Surrogate-model predictions

At the ML-predicted r2SCAN+rVV10 level, Pmmn CuTe(001) on P63/mmc Ru(10-10) shows a work of separation of 2.06 J/m².

According to ML-predicted r2SCAN+rVV10, Pm-3m Rb3AuO(110) on Pnma CsPbBr3(010) has a work of separation of 0.79 J/m².